Properties predicted by machine learning for known or invented materials (not calculations):

| crystal | symmetry | system | theory | remark | result |
|---|---|---|---|---|---|
| ScF3 | P-3m1 | (11-21) surface | ML-r2SCAN | - | surface energy γ 0.61 J m-2 |
| Sc5Ru19Si12 | P-62m | - | ML-r2SCAN | - | K_0 223 GPa |
| interface between Co(0001) and TiO2(110) (rutile structure) | - | - | ML-r2SCAN+rVV10 with HSE06 band edges | - | electron injection barrier 0.46 eV |
| ZnSe/GaAs0.8125P0.1875 on InP(110) | - | - | ML-HSE06 with spin–orbit coupling | this method failed a lab check | conduction band discontinuity ΔE_c (positive if higher in GaAs0.8125P0.1875) -0.27 eV |
| interface of KTa0.75Nb0.25O3 with KNb0.75Sb0.25O3 (substrate: NdGaO3(001)) | - | - | an ML model of a dielectric-dependent hybrid with spin–orbit coupling | this method failed a lab check | valence band discontinuity ΔE_v (positive if higher in KTa0.75Nb0.25O3) 0.10 eV |
| Sr6YIr(BO3)6 | R-3 | at 300 K | ML-r2SCAN | - | isotope-pure lattice thermal conductivity (LTC) 1.99 W/m·K |
| Cs2Ni3S4 | P63/mmc | interstitial H | ML-HSE06 | further charges may be stable | ε(0/-1) − E_v 1.76 eV |
| CsSO2Cl | No. 11 | - | ML-HSE06 | - | estimated energy band gap 3.81 eV |